Crystal & Theory & Remark & Result \\
\hline
amorphous Al0.8Er0.2O1.5 on Si3Ge & ML-r2SCAN with hybrid band edges & a learned potential made the glass; this method failed a lab check; 4f levels left out & ΔE$_{c}$ (Al$_{0.8}$Er$_{0.2}$O$_{1.5}$ minus Si$_{3}$Ge) 1.95 eV \\
amorphous Ge0.9Y0.1O1.95 on GaSb & ML-r2SCAN with hybrid band edges & a learned potential made the glass; this method failed a lab check & ΔE$_{c}$ (Ge$_{0.9}$Y$_{0.1}$O$_{1.95}$ minus GaSb) 1.01 eV \\
amorphous Tm2O3 on Si3Ge & ML-r2SCAN with hybrid band edges & a learned potential made the glass; this method failed a lab check; 4f levels left out & ΔE$_{c}$ (Tm$_{2}$O$_{3}$ minus Si$_{3}$Ge) 1.90 eV \\
a-Si$_{0.5}$Y$_{0.5}$O$_{1.5}$N$_{0.17}$/Ge & ML-r2SCAN with hybrid band edges & a learned potential made the glass; this method failed a lab check & ΔE$_{c}$ (Si$_{0.5}$Y$_{0.5}$O$_{1.5}$N$_{0.17}$ minus Ge) 3.17 eV \\